# A fitted model's guesses for possibly hypothetical materials

| Compound | Symmetry | Theory | ħω_p [eV] |
|---|---|---|---|
| VSiTe6Ir | Fmmm | ML-r²SCAN | 1.55 |
| Sc3Pd4Ge | Im-3m, No. 229 | ML-r²SCAN | 4.41 |
| SrLuPd2Ge4 | Amm2, No. 38 | ML-r²SCAN | 4.81 |
| Pb5GeY | P4/mmm | ML-r²SCAN | 5.86 |